formula  space group  system  theory  remark  result
trigonal CaMg2Sb2  P-3m1  vacant Mg site  ML-r²SCAN with HSE06 band edges  further charges may be stable  transition level above valence band (0/-1) 0.00 eV
orthorhombic Au2AsTeS2  Cmc21  -  ML-r2SCAN meta-GGA  -  plasma frequency 1.96 eV
monoclinic Na2SrGeSeS3  Cm  -  ML-r2SCAN meta-GGA  -  estimated band gap 2.65 eV
a-S-Se-As (21 at.% Se and 16 at.% As, balance S)  -  -  ML-r²SCAN+rVV10  a learned potential made the glass  Young's modulus 11.2 GPa